Machine-learning estimates, not calculations

| Formula | Space group | Case | Method | Remark | Result |
|---|---|---|---|---|---|
| monoclinic zirconium oxide | P21/c, No. 14 | Al-Na pair (Al_{Zr}–Na_{Zr}) | ML-estimated HSE06 | - | pairing energy (isolated defects minus complex) for neutral pair from neutral constituents 1.87 eV |
| β-gallia | - | Li-Na pair (Li_{i}–Na_{i}) | ML-estimated HSE06 | - | pairing energy (isolated defects minus complex) for (Li_{i}–Na_{i})^2+ from Li_{i}^+ + Na_{i}^+ -0.19 eV |
| quartz (silicon dioxide) | P3221, No. 154 | Nb-Cu pair (Nb_{Si}–Cu_{i}) | ML-estimated HSE06 | - | pairing energy (isolated defects minus complex) for (Nb_{Si}–Cu_{i})^2+ from Nb_{Si}^+ + Cu_{i}^+ -0.76 eV |
| diamond-cubic elemental silicon | - | interstitial Cu (Cu_{i}) diffusion, singly negative | estimated HSE06 | - | migration barrier 0.49 eV |
| β-carborundum | - | Co-Sb pair (Co_{Si}–Sb_{Si}) | ML-estimated HSE06 | - | pairing energy (isolated defects minus complex) for (Co_{Si}–Sb_{Si})^2+ from Co_{Si}^+ + Sb_{Si}^+ -0.35 eV |
| InGaZnO4 | P2/m | Fe on Zn's site next to Si on O's site, an ordered alloy | ML-estimated HSE06 | shallow levels aren't counted | trap level Et − Ev (4+/6+) 0.89 eV |
| corundum (aluminium oxide) | - | Br-C pair (Br_{O}–C_{i}) | surrogate HSE06 | shallow levels aren't counted | trap level Et − Ev (2+/3+) 2.16 eV |
| zinc blende gallium(III) phosphide | F-43m, No. 216 | K-Mg pair (K_{Ga}–Mg_{Ga}) | ML-predicted HSE06 | shallow levels aren't counted | trap level Et − Ev (3-/2-) 1.33 eV |
| HfO2 | Pca21 | C on O's site next to W on Hf's site | ML-estimated HSE06 | - | pairing energy (isolated defects minus complex) for (C_{O}–W_{Hf})^4+ from C_{O}^2+ + W_{Hf}^2+ 0.97 eV |
| cubic boron nitride | - | Cd-Cu pair (Cd_{B}–Cu_{i}) | ML-HSE06 | - | pairing energy (isolated defects minus complex) for neutral pair from neutral constituents 5.07 eV |
| C (carbon) | Fd-3m, No. 227 | Se-Te pair (Se_{C}–Te_{C}) | ML-estimated HSE06 | shallow levels aren't counted | trap level Et − Ev (0/+) 3.26 eV |
| ZB indium(III) phosphide | - | Ga-N pair (Ga_{In}–N_{P}) | surrogate HSE06 | - | pairing energy (isolated defects minus complex) for (Ga_{In}–N_{P})^0 from Ga_{In}^0 + N_{P}^0 -0.11 eV |
| ordered Hf0.5Zr0.5O2 | Pc, No. 7 | Cd-La pair (Cd_{Zr}–La_{Zr}), atomically ordered alloy | ML-HSE06 | shallow levels aren't counted | trap level Et − Ev (+/2+) 0.29 eV |
| diamond-cubic germanium | - | Al-Fe pair (Al_{Ge}–Fe_{i}) | ML-predicted HSE06 | shallow levels aren't counted | trap level Et − Ev (0/+) 0.04 eV |
| zinc blende gallium(III) arsenide | - | Ba-Co pair (Ba_{Ga}–Co_{i}) | ML-predicted HSE06 | - | pairing energy (isolated defects minus complex) for (Ba_{Ga}–Co_{i})^0 from Ba_{Ga}^- + Co_{i}^+ 0.52 eV |
| sinoite (disilicon dinitride oxide) | - | Fe-vacancy pair (Fe_{Si}–V_{Si}) | ML-estimated HSE06 | - | pairing energy (isolated defects minus complex) for (Fe_{Si}–V_{Si})^2- from Fe_{Si}^- + V_{Si}^- 0.55 eV |